Estimated by a model fitted to DFT

At the ML-r2SCAN+rVV10 level, a cubic BAs (110)/tetragonal ZnSnAs2 (110) junction shows a work of interfacial separation of 1.12 J m⁻².